Neural-network predictions for materials that may not exist.

ML-r2SCAN predicts that CsMg₃TaRu₂O₁₀ (No. 36) (remark: without LO-TO splitting) has a highest phonon wavenumber at q = 0 (without LO–TO splitting) of 806 cm⁻¹.
ML-r2SCAN+rVV10 with HSE06 band edges gives a Fm3̄m Au (100) contact to Fm3̄m KCl (100), fit 2 (remark: this method failed a lab check) an electron injection barrier of 3.4 eV.
ML-HSE06 + SOC gives the In₀.₀₆₂₅Al₀.₁₂₅Ga₀.₈₁₂₅N–InₓGa₁₋ₓN (x = 0.25) heterointerface, strained to AlN (0001) (remark: this method failed a lab check) a valence-band edge of In₀.₀₆₂₅Al₀.₁₂₅Ga₀.₈₁₂₅N above that of In₀.₂₅Ga₀.₇₅N of -0.3 eV.
ML-r2SCAN+rVV10 with HSE06 band edges predicts that I4̄2m Cu₂ZnGeS₄ (001)/Fd3̄m MgAl₂O₄ (100) has a valence-band edge of Cu₂ZnGeS₄ above that of MgAl₂O₄ of 3.3 eV.
ML-HSE06 gives Ag₄MnSe₄ (No. 5) an estimated electronic band gap of 0.0 eV.
ML-r2SCAN predicts that Cs2Ag3TcF12 (C2) has an E_f of -2.1 eV atom⁻¹.
ML-r2SCAN predicts that the (100) facet of CaHfPt₂ (No. 123) has a work function Φ of 3.9 eV.
ML-HSE06 + SOC predicts that In0.5Ga0.5As0.875Sb0.125/In0.75Ga0.25As0.875P0.125 on GaSb(001) (remark: this method failed a lab check) has a valence-band edge of In₀.₅Ga₀.₅As₀.₈₇₅Sb₀.₁₂₅ above that of In₀.₇₅Ga₀.₂₅As₀.₈₇₅P₀.₁₂₅ of 0.2 eV.